Please note that all values here are machine-learned estimates of the indicated method's results, not actual calculations or measurements. Some random noise has been added.

The short answer is that the estimated HSE06 binding energy (neutral pair relative to its separate neutral parts, positive if bound) for Fe at an interstitial site immediately neighbouring C at a site normally held by Hf in HfSiO4 is about 4.3 eV.
The estimated HSE06 stepwise interstitial binding energy for a complex of one vacancy and three In on adjoining lattice sites in Ge with a single Fe interstitial attached (remark: all defects neutral) is 1.8 eV.
The value we adopt for the estimated r2SCAN relaxed work of adhesion of α-cristobalite-type SiO2(111) coated with Sn(100), with an amount of O equivalent to 1.08 ML at the boundary (remark: not checked against measurements) is 0.3 J/m².
Our estimated r2SCAN estimate of the segregation energy for a substitutional Bi atom at the interface between La5Si3 and SiGe(001) (remark: an idealized interface) is about -1.7 eV.
